Estimated by a model fitted to DFT

When BiInO3(110) (Pna21) covered by NiMnSb(100) (F-43m) is calculated with ML-estimated r²SCAN+rVV10 (remark: this method failed a lab check: work of separation), the work of separation is 1.86 J/m^2.
When MoS2(0001) (P63/mmc) covered by InBi(102) (P4/nmm) is calculated with ML-estimated r²SCAN+rVV10 (remark: this method failed a lab check: work of separation), the work of separation is 0.27 J/m^2.
When Immm RbO(011) on R-3m SrZrN2(10-14) is calculated with ML-estimated r²SCAN+rVV10, the work of separation is 0.36 J/m^2.
When Pnma Pd3B(001) on P-43m Cu3NbSe4(110) is calculated with ML-estimated r²SCAN+rVV10 (remark: this method failed a lab check: work of separation), the work of separation is 1.32 J/m^2.
We ran ML-estimated r²SCAN+rVV10 on Mg2Ge(110) (Fm-3m) covered by Dy(0001) (P63/mmc) (remark: this method failed a lab check: work of separation) and found that its work of separation is 1.83 J/m^2.
When Ni2Ge(100) (Pnma) covered by Ru(0001) (P63/mmc) is calculated with ML-estimated r²SCAN+rVV10, the work of separation is 3.64 J/m^2.
When La2SiO5(100) (P21/c) covered by Ru7B3(10-10) (P63mc) is calculated with ML-estimated r²SCAN+rVV10 (remark: this method failed a lab check: work of separation), the work of separation is 1.57 J/m^2.
We ran ML-estimated r²SCAN+rVV10 on NaMgF3(001) (Pnma) covered by TbHg(100) (Pm-3m) (remark: this method failed a lab check: work of separation) and found that its work of separation is 0.87 J/m^2.